At the ML-r2SCAN shifted to the HSE06 gap level, Li11CuZr4Nb4Te8O48 [P1, #1] shows a refractive index at long wavelengths of 2.06. According to ML-r2SCAN shifted to the HSE06 gap, RbZn2(BO3)Br2 [R32] has a refractive index at long wavelengths of 1.60. According to ML-r2SCAN shifted to the HSE06 gap, Ba2HfO4 [I4/mmm] has a refractive index at long wavelengths of 1.96. At the ML-r2SCAN shifted to the HSE06 gap level, Cr2As2O7 [C2/m] shows a refractive index at long wavelengths of 1.85. According to ML-r2SCAN shifted to the HSE06 gap, AlNi3SbPtO12 [P-1] has a refractive index at long wavelengths of 2.97. At the ML-r2SCAN shifted to the HSE06 gap level, CsC2AsH6Se2 [C2/c] shows a refractive index at long wavelengths of 1.86. According to ML-r2SCAN+rVV10 shifted to the HSE06 gap, CsCeSe2 [R-3m, #166] has a refractive index at long wavelengths of 2.08. At the ML-r2SCAN shifted to the HSE06 gap level, TiTl2NiAg3F11 [P21212, #18] shows a refractive index at long wavelengths of 1.76. At the ML-r2SCAN shifted to the HSE06 gap level, Ra2SrWO6 [C2/m, #12] shows a refractive index at long wavelengths of 2.04. According to ML-r2SCAN shifted to the HSE06 gap, YNbNi2Sb2 [Pmn21] has a refractive index at long wavelengths of 4.51. At the ML-r2SCAN shifted to the HSE06 gap level, Rb2ZrGe2O7 [C2/c, #15] shows a refractive index at long wavelengths of 1.75. At the ML-r2SCAN+rVV10 shifted to the HSE06 gap level, C30H16ZnN6Ni2 [P-1] shows a refractive index at long wavelengths of 1.95.